Estimated by a model fitted to DFT

We ran ML-predicted HSE06 hybrid DFT on the boron-bromine pair (B(Be)–Br(O)) in alpha-beryllium oxide and found that its pairing energy ((B(Be)–Br(O))× formed from B(Be)′ + Br(O)•, energy cost of separating the pair) is 2.66 eV.
When the titanium-fluorine pair (Ti(W)–Fᵢ) in 2H-tungsten disulfide (space group P6₃/mmc) is calculated with estimated HSE06 hybrid DFT (remark: shallow levels aren't counted), the (2−/3−) charge transition level above the VBM is 1.21 eV.
We ran ML-predicted HSE06 hybrid DFT on B on Al's site next to Mn on Al's site in wurtzite AlN (space group P63mc) and found that its pairing energy ((B(Al)–Mn(Al))• formed from B(Al)× + Mn(Al)•, energy cost of separating the pair) is 0.33 eV.
When a cobalt interstitial defect neighboring a vanadium interstitial defect in silicon is calculated with estimated HSE06 hybrid DFT (remark: shallow levels aren't counted), the (+/0) charge transition level below the CBM is 0.39 eV.